ML-r2SCAN shifted to the HSE06 gap gives monoclinic LaV$_3$S$_9$ (space group P2$_1$/m) a lowest photon energy with direct absorption coefficient α$_{dir}$ ≥ 10 μm⁻¹ of 1.8 eV.
ML-r2SCAN shifted to the HSE06 gap predicts that monoclinic GdY$_2$Cd$_2$O$_{16}$F$_3$ (space group Pc) has a lowest photon energy with direct absorption coefficient α$_{dir}$ ≥ 10 μm⁻¹ of 5.1 eV.